ML-r2SCAN+rVV10 gives CoO(ONa) (2L) (remark: this method failed a lab check) a work of adhesion (Wad) of 0.50 J m-2. ML-r2SCAN+rVV10 predicts that Zn2In2S5 (2L) (remark: this method failed a lab check) has a work of adhesion (Wad) of 0.52 J m-2. ML-r2SCAN+rVV10 predicts that bilayer PdTeSe (remark: this method failed a lab check) has a work of adhesion (Wad) of 0.60 J m-2. ML-r2SCAN+rVV10 gives bilayer Ti5P2Te4 (remark: this method failed a lab check) a work of adhesion (Wad) of 0.38 J m-2. ML-r2SCAN+rVV10 gives bilayer NiSb2Te4 (remark: this method failed a lab check) a work of adhesion (Wad) of 0.37 J m-2. ML-r2SCAN+rVV10 predicts that YAgAs2Se6 (2L) (remark: this method failed a lab check) has a work of adhesion (Wad) of 0.27 J m-2. ML-r2SCAN+rVV10 predicts that bilayer MgCrTeO6 (remark: this method failed a lab check) has a work of adhesion (Wad) of 0.47 J m-2. ML-r2SCAN+rVV10 predicts that LaOI (2L) (remark: this method failed a lab check) has a work of adhesion (Wad) of 0.26 J m-2. ML-r2SCAN+rVV10 gives CaSb2S4 (2L) (remark: this method failed a lab check) a work of adhesion (Wad) of 0.30 J m-2. ML-r2SCAN+rVV10 predicts that SrIn2Se6 (2L) (remark: this method failed a lab check) has a work of adhesion (Wad) of 0.34 J m-2. ML-r2SCAN+rVV10 predicts that NaTaCl6 (2L) (remark: this method failed a lab check) has a work of adhesion (Wad) of 0.22 J m-2.